Machine-learning estimates, not calculations

gallium nitride (GaN), beryllium–nickel defect pair (Be_Ga–Ni_i) | ML-estimated HSE (remark: shallow levels aren't counted) | transition level below conduction band (+1/0) 1.58 eV
HZO (HfZrO4) (space group Pc), antimony–scandium defect pair (Sb_Zr–Sc_Hf), ordered alloy structure | surrogate HSE (remark: shallow levels aren't counted) | transition level below conduction band (+1/0) 5.02 eV
rutile (titanium dioxide), vacancy–chromium defect pair (V_Ti–Cr_i) | ML-HSE (remark: shallow levels aren't counted) | transition level below conduction band (+3/+2) 2.73 eV
HfSiO4 (space group I41/amd), Cd on Hf's site next to Se on O's site | surrogate HSE (remark: shallow levels aren't counted) | transition level below conduction band (+1/0) 5.81 eV
2H-WS2 (space group P63/mmc), interstitial Mn next to interstitial O | estimated HSE (remark: shallow levels aren't counted) | transition level below conduction band (0/-1) 0.2 eV
2H-MoS2 (space group P63/mmc), Al on Mo's site next to interstitial H | surrogate HSE (remark: shallow levels aren't counted) | transition level below conduction band (0/-1) 1.41 eV
zinc-blende SiGe (space group F-43m), interstitial Cu next to interstitial Na, an ordered alloy | surrogate HSE (remark: shallow levels aren't counted) | transition level below conduction band (+2/0) 0.49 eV
o-hafnium oxide (space group Pca21), boron–carbon defect pair (B_Hf–C_O) | ML-HSE (remark: shallow levels aren't counted) | transition level below conduction band (+1/0) 2.37 eV